A fitted model's guesses (not calculations).

When a film of fcc Pt(111) on hexagonal AgScO2(10-10) is calculated with ML-r2SCAN+rVV10 (remark: this method failed a lab check), the work of separation is 1.47 J m-2.